ML estimates for known or invented materials.

With ML-r2SCAN and PBEsol+U, we obtain for BiIn2AgO8 (Cmmm) a high-frequency dielectric constant of 10. With ML-HSE06, we obtain for CsHoTe3Zn (Cmcm, No. 63) a high-frequency dielectric constant of 5.9. With ML-r2SCAN+U and HSE06, we obtain for Co4Mn2Na3O12 (P3m1, No. 156) a high-frequency dielectric constant of 5.1. With ML-r2SCAN, we obtain for magnesium orthostannate (Pnma, No. 62) a r2SCAN-calculated ε_inf of 3.4. Calculations on sodium phosphide (Fm-3m, No. 225) with ML-r2SCAN and r2SCAN+rVV10 yield a high-frequency dielectric constant of 6.7. Calculations on BeNbF7 (P21/m) with ML-HSE06 yield a high-frequency dielectric constant of 2.1. Calculations on F8MnPb2 (C2/m, No. 12) with ML-HSE06 yield a high-frequency dielectric constant of 3.1. With ML-HSE06, we obtain for Mg4Mn9O13 (R3m, No. 160) a high-frequency dielectric constant of 4.0. With ML-HSE06, we obtain for Al4Gd4O11 (Pm, No. 6) a high-frequency dielectric constant of 4.8. With ML-r2SCAN+U and HSE06, we obtain for CaO12Sr3V4 (Cm, No. 8) a high-frequency dielectric constant of 6.0. Calculations on Ge2O8TiZn2 (Cmc21, No. 36) with ML-HSE06 yield a high-frequency dielectric constant of 4.1. Calculations on CdO4Sc2 (Fd-3m, No. 227) with ML-r2SCAN yield a high-frequency dielectric constant of 4.2. Calculations on AuKS (Pnma, No. 62) with ML-r2SCAN yield a r2SCAN-calculated ε_inf of 4.1. With ML-r2SCAN and HSE06, we obtain for O24TeTi2W4Zr3 (P21/c, No. 14) a high-frequency dielectric constant of 4.1. Calculations on MgSe4Tl2U (Imm2, No. 44) with ML-HSE06 yield a high-frequency dielectric constant of 7.2. With ML-r2SCAN and r2SCAN+rVV10, we obtain for Al5CuKS10Sb (P1, No. 1) a high-frequency dielectric constant of 5.0. With ML-HSE06, we obtain for copper(II) bromide (C2/m, No. 12) a high-frequency dielectric constant of 4.7. Calculations on Ba4MgSc2Ru6O20 (Cm) with ML-HSE06 yield a high-frequency dielectric constant of 5.8. With ML-r2SCAN, we obtain for AuO3V (Imma, No. 74) a high-frequency dielectric constant of 6.2. Calculations on M'-fergusonite holmium tantalate with ML-r2SCAN yield a high-frequency dielectric constant of 4.3. Calculations on LuDyMgSnO6 (P21) with ML-r2SCAN yield a r2SCAN-calculated ε_inf of 3.9. Calculations on MgHfN2 (Pm) with ML-r2SCAN yield a high-frequency dielectric constant of 6.5. Calculations on Ba5GdTa5TiO21 (P-1) with ML-r2SCAN yield a high-frequency dielectric constant of 4.5. Calculations on As3EuLa3O12Pb2 (C2/c, No. 15) with ML-HSE06 yield a high-frequency dielectric constant of 4.3. With ML-r2SCAN+U and HSE06, we obtain for Ca2Ge3MgO15V3 (C2/c, No. 15) a high-frequency dielectric constant of 4.0. With ML-HSE06, we obtain for MoO8Sr2W (I-4, No. 82) a high-frequency dielectric constant of 3.3. Calculations on Sr2Si3SnGe3N6O6 (C2221) with ML-r2SCANh yield a high-frequency dielectric constant of 3.7. Calculations on Cd2InPSe2 (P3m1, No. 156) with ML-r2SCAN yield a r2SCAN-calculated ε_inf of 7.7. Calculations on AgScTe4V2 (P21/m, No. 11) with ML-r2SCAN yield a r2SCAN-calculated ε_inf of 13. Calculations on GeIr2Pd2S7 (Pnma, No. 62) with ML-HSE06 yield a high-frequency dielectric constant of 11. With ML-HSE06, we obtain for potassium disilicate (I4/m, No. 87) a high-frequency dielectric constant of 2.2. Calculations on BaCaO2 (Pnma) with ML-r2SCAN yield a high-frequency dielectric constant of 3.8.